At the ML-r²SCAN+rVV10 level, bilayer TaNi2Cl3 (remark: this method failed a lab check) shows a work of separation of 0.260 J/m².
At the ML-HSE06 level, a vacant sulfur site (Va$_\text{S}$) in B$_5$As$_3$S$_3$ in #25 (remark: further charges may be stable) shows a transition level above valence band (0/-1) of 1.20 eV.
At the ML-r²SCAN level, non-crystalline 75SiO$_2$·17.5La$_2$O$_3$·7.5Y$_2$O$_3$ (remark: a learned potential made the glass) shows a formation energy of -3.27 eV/atom.
At the ML-r²SCAN level, HfSc$_2$Tl$_2$CdGeO$_{11}$ in #147 shows a hole mass of 3.15 m_e.
At the ML-r²SCAN level, a Ni$_2$GeZn$_2$(112) slab in #127 shows a work function of 4.61 eV.
At the ML-r²SCAN level, the (100) surface of Ag2ZnSiSe4 in I-4 (from the bulk band edges) shows an ionization energy of 6.19 eV.
According to ML-r²SCAN, TiSnF6 in C2/c (remark: without LO-TO splitting) has a top optical phonon of 641 cm-1.
According to ML-r²SCAN with HSE06's shift, amorphous Ta47Y32Nb21 oxide (remark: a learned potential made the glass; this method failed a lab check) has an estimated Tauc gap of 4.56 eV.
According to ML-r²SCAN, Y$_3$Cu$_2$Al in #123 has an estimated band gap of 0.00 eV.
According to ML-r²SCAN, an amorphous SiO$_2$/HfO$_2$ stack with an oxide layer whose cations are 75% europium and 25% germanium (remark: a learned potential made the glass; this method failed a lab check; the HfO2 is largely crystalline) has a threshold shift of -0.363 V.
At the ML-HSE06 with spin–orbit coupling level, the interface of In$_{0.25}$Al$_{0.75}$As$_{0.6875}$Sb$_{0.3125}$ with AlAs$_{0.25}$P$_{0.75}$ on a (001) InP substrate (remark: this method failed a lab check) shows a hole barrier from the first layer into the second of 0.57 eV.
According to ML-HSE06, non-crystalline 79.5SiO$_2$·13.9La$_2$O$_3$·6.6Al$_2$O$_3$ (remark: a learned potential made the glass) has an estimated gap with tail states of 5.77 eV.